trigonal ZnGa3Co11Ge3W6 [P-3m1] by ML-DFT-r2SCAN → smallest principal value of unscreened ħω_p 2.27 eV
tetragonal LiV2Cu4Si2Pd8 [P4/mmm] by ML-DFT-r2SCAN → smallest principal value of unscreened ħω_p 2.26 eV
tetragonal Sr2Ag3Zn5 [P-4m2] by ML-DFT-r2SCAN → smallest principal value of unscreened ħω_p 4.18 eV
orthorhombic Ag2Zr4Ga [Cmmm] by ML-DFT-r2SCAN → smallest principal value of unscreened ħω_p 2.59 eV
hexagonal Mg3Ni2IrLa3 [P-62m] by ML-DFT-r2SCAN → smallest principal value of unscreened ħω_p 2.67 eV
orthorhombic Cu3Te2S [Imm2] by ML-DFT-r2SCAN → smallest principal value of unscreened ħω_p 3.78 eV
hexagonal Y3AgHf3Ge2 [P-62m] by ML-DFT-r2SCAN → smallest principal value of unscreened ħω_p 1.57 eV
Nb2Ti3Ir2 [R-3m] by ML-DFT-r2SCAN → smallest principal value of unscreened ħω_p 3.57 eV
monoclinic Pb6PTe3Se2 [C2/m] by ML-r2SCAN+rVV10 → smallest principal value of unscreened ħω_p 2.87 eV
orthorhombic Sc4SnAs2 [Cmcm] by ML-DFT-r2SCAN → smallest principal value of unscreened ħω_p 1.59 eV
monoclinic Y4RhTeSe2 [P2/m] by ML-r2SCAN+rVV10 → smallest principal value of unscreened ħω_p 2.43 eV
BaSb2AlGe [Imm2] by ML-DFT-r2SCAN → smallest principal value of unscreened ħω_p 1.29 eV
tetragonal Fe4Al3Ge [P42/mnm] by ML-DFT-r2SCAN → smallest principal value of unscreened ħω_p 2.22 eV
orthorhombic LaCoGe4 [Cmmm] by ML-DFT-r2SCAN → smallest principal value of unscreened ħω_p 2.25 eV
orthorhombic Ga4BaAs2 [Cmcm] by ML-DFT-r2SCAN → smallest principal value of unscreened ħω_p 1.32 eV
rhombohedral HfMgAl2Sn2Au [R-3m] by ML-DFT-r2SCAN → smallest principal value of unscreened ħω_p 3.04 eV